ML estimates for real and hypothetical materials (not calculations):

## ZrMoO₃ (space group Pnma)
ML-r2SCAN+U shifted to the HSE06 gap results
Abbe number: 8.4

## Hf₃Sn₇O₂₀ (space group P2/m)
ML-r2SCAN shifted to the HSE06 gap results
Abbe number: 36.7

## Ba₉Sr₃TeW₃O₂₄ (space group Cc)
ML-r2SCAN shifted to the HSE06 gap results
Abbe number: 33.4

## Mn12H20N12Na2NiO18 (space group P-1)
ML-r2SCAN+rVV10 shifted to the HSE06 gap results
Abbe number: 9.3

## La₁₀Zn₆O₂₁ (space group Ima2)
ML-r2SCAN+U+rVV10 shifted to the HSE06 gap results
Abbe number: 31.9

## LiLaMgBeH₈ (space group P2₁)
ML-r2SCAN shifted to the HSE06 gap results
Abbe number: 18.8

## Ca₄SiGe₃F₂₄ (space group R-3)
ML-r2SCAN+U shifted to the HSE06 gap results
Abbe number: 110

## Tl₂BaO₄ (space group I4/m)
ML-r2SCAN shifted to the HSE06 gap results
Abbe number: 10.2

## Zn₃O(CrO₄)₂ (space group Cmcm)
ML-r2SCAN shifted to the HSE06 gap results
Abbe number: 14.5

## VCrSn₂F₁₄ (space group P2₁/c)
ML-r2SCAN+U shifted to the HSE06 gap results
Abbe number: 45.5

## Co2(AsO4)F (space group P21/m)
ML-r2SCAN+U shifted to the HSE06 gap results
Abbe number: 41.6

## MgNi₃B₄O₁₀ (space group C2/m)
ML-r2SCAN+U shifted to the HSE06 gap results
Abbe number: 57.0

## Na₂SrMnSb₂O₈ (space group P2₁/c)
ML-r2SCAN+U shifted to the HSE06 gap results
Abbe number: 24.0

## Rb₂InGaF₆ (space group Fm-3m)
ML-r2SCAN shifted to the HSE06 gap with spin–orbit coupling results
Abbe number: 24.2

## KLiPaTlBr₇ (space group P-31c)
ML-r2SCAN+rVV10 shifted to the HSE06 gap results
Abbe number: 35.5

## C₉H₁₈Mn₂O₃S (space group P-1)
ML-r2SCAN+rVV10 shifted to the HSE06 gap results
Abbe number: 36.9